Machine-learning estimates.

Task: estimate the ML-r²SCAN shifted to the HSE06 gap result for Cs₂Mg₂CoH₈ (No. 14).
Answer: optical birefringence (λ → ∞) 0.051